Estimated by a model fitted to DFT

Within estimated HSE06, Al(i)^+1 in monoclinic HfO2 is found to have a migration barrier of 2.71 eV.